These calculated values have been blurred a little, so none is exact

Formula; Symmetry; Case; Functional; Remark; Result
wurtzite ZnO; -; S at a site normally held by O in the first coordination shell of Cu occupying one Zn site; approximate HSE06; Cu_Zn–S_O can rearrange into a lower defect; transition level above valence band (+2/+1) 0.16 eV
InGaZnO4; P2/m; nearest-neighbour pair of the F_O substitutional defect and F at an interstitial site, an ordered alloy; approximate HSE06; -; +1/0 ionization level above the VBM 1.1 eV
YOF; -; H interstitial in charge state +1, rhombohedral; approximate r2SCAN; -; kinetic barrier to long-range diffusion (within the (0 0 1) plane) 0.51 eV
alpha-quartz SiO2; P3221; Sn on Si's site next to interstitial F; approximate HSE06; "Sn_Si–F_i can rearrange into a lower defect; F_i can rearrange into a lower defect"; binding energy in the neutral charge state 0.51 eV
rutile GeO2; -; one N atom in place of a host O atom in the first coordination shell of the V_O defect; approximate HSE06; -; Fermi-level-dependent binding energy at mid-gap 0.85 eV
α-Al2O3; -; 1NN complex of Ca on the Al sublattice with substitutional F on the O site; approximate HSE06; -; complex binding energy with E_F at the valence band's top 0.16 eV
Si-I; -; nearest-neighbor pair of an extra, interstitial C atom and S in place of one Si atom; approximate HSE06; "S_Si–C_i(0) can rearrange into a lower defect; S_Si–C_i(0) has rearranged away from the named sites; S_Si–C_i can rearrange into a lower defect"; ε(+1/0) above the valence band maximum 0.28 eV
Y2O3; -; Zn on Y moving with a neighbouring V_Y carrying total charge -4, bixbyite; approximate r2SCAN; The guest and the vacancy have formal charges of one sign, so they may repel, and be kept together only by the definition; migration enthalpy (in all three dimensions) 2.74 eV
wurtzite AlN; -; Ga-on-Al substitution and one S atom in place of a host N atom on neighbouring sites; approximate HSE06; -; binding energy evaluated at the conduction band's bottom 0.62 eV
wurtzite GaN; -; Be on Ga's site next to F on N's site; approximate HSE06; -; energy released by the reaction Be_Ga(-1) + F_N(+2) → Be_Ga–F_N(+1) 1.53 eV
SiC; -; +1 state of diffusing Cr interstitials, 4H, unpaired electrons: 1; approximate r2SCAN; "If the spin changes on the way, to 3 unpaired electrons, the barrier in r2SCAN could be as low as 3.01 eV; If the spin changes on the way, to 3 unpaired electrons, the barrier in HSE06 could be as low as 3.01 eV; If the spin changes on the way, to 5 unpaired electrons, the barrier in r2SCAN in the smaller cell could be as low as 3.12 eV"; migration barrier (within the (0 0 1) plane) 2.79 eV
HfZrO4; Pc; La on Zr's site next to a vacancy of O, an ordered alloy; approximate HSE06; -; stabilization energy of the pair in La_Zr(-1) + v_O(-2) → La_Zr–v_O(-3) 0.48 eV